Estimated by a model fitted to DFT

1. CdTe, K$_{Cd}$–P$_{Cd}$: estimated HSE06 binding energy (positive if they attract) (K_Cd(-1) + P_Cd(+1) → K_Cd–P_Cd(0)) 0.68 eV
2. h-BN (#194), P$_{B}$–Cl$_{i}$: surrogate HSE06 binding energy (positive if they attract) (Fermi level at the conduction band's bottom) 0.86 eV